Estimates for ideal, clean interfaces

crystal  method  remark  interfacial work of separation [J/m^2]
R-3m PdCoO2(01-12) on P-62m NaO(10-10)  surrogate r2SCAN+rVV10  this method failed a lab check: work of separation  1.6